Estimates for ideal, clean interfaces

estimated r2SCAN+rVV10 run on I-4 Cu2ZnGeTe4(001) on P4/nmm PbClF(001) finished: interfacial work of separation = 0.36 J m-2
estimated r2SCAN+rVV10 run on CdBr2 (0001) [4H polytype] with an YAg (110) overlayer (remark: this method failed a lab check: work of separation) finished: interfacial work of separation = 0.99 J m-2
estimated r2SCAN+rVV10 run on Nb2O5 (100) with a Nb (110) overlayer (remark: this method failed a lab check: a work of adhesion's change between two substrates) finished: interfacial work of separation = 3 J m-2
estimated r2SCAN+rVV10 run on Ge4As2Te7 (0001) with a Cu2SnTe3 (101) overlayer (remark: this method failed a lab check: work of separation) finished: interfacial work of separation = 0.46 J m-2
estimated r2SCAN+rVV10 run on P63/mmc Zr2InN(0001) on P6/mmm LaZn5(11-21) finished: interfacial work of separation = 3 J m-2
estimated r2SCAN+rVV10 run on Pm-3m YZn(100) on I-42d SiO2(100) (remark: this method failed a lab check: work of separation) finished: interfacial work of separation = 2.89 J m-2
estimated r2SCAN+rVV10 run on Fm-3m Co2MnSi(111) on C2/m Y2Si2O7(110) (remark: this method failed a lab check: work of separation) finished: interfacial work of separation = 1.53 J m-2
estimated r2SCAN+rVV10 run on CoSi (100) with a HfRu (100) overlayer finished: interfacial work of separation = 4.9 J m-2
estimated r2SCAN+rVV10 run on α-cristobalite-type SiO2 (001) with a Sr (111) overlayer (remark: this method failed a lab check: a work of adhesion's change between two substrates) finished: interfacial work of separation = 2.63 J m-2
estimated r2SCAN+rVV10 run on Ba2ZnSb2 (010) with a Tc (10-11) overlayer (remark: this method failed a lab check: work of separation) finished: interfacial work of separation = 1.71 J m-2
estimated r2SCAN+rVV10 run on ThO2 (110) with an In (101) overlayer (remark: this method failed a lab check: a work of adhesion's change between two substrates) finished: interfacial work of separation = 0.79 J m-2
estimated r2SCAN+rVV10 run on LuPd (110) with a NiAl (110) overlayer finished: interfacial work of separation = 2.76 J m-2
estimated r2SCAN+rVV10 run on Ti (10-10) with a TaN (10-10) (P-6m2) overlayer finished: interfacial work of separation = 4.19 J m-2
estimated r2SCAN+rVV10 run on Fm-3m Xe(111) on Fm-3m K2Te(111) finished: interfacial work of separation = 0.13 J m-2
estimated r2SCAN+rVV10 run on Pd(001) on Si3N4(0001) (α-silicon nitride structure) (remark: this method failed its lab check) finished: interfacial work of separation = 2.14 J m-2
estimated r2SCAN+rVV10 run on BaBr2 (001) with an YPt3 (111) overlayer (remark: this method failed a lab check: work of separation) finished: interfacial work of separation = 0.83 J m-2